Output of a DFT surrogate.

We ran ML-r2SCAN+rVV10 on the V(110)/Ta-terminated TaB2(0001) interface (remark: this method failed a lab check) and found that its contact angle is 27 degrees.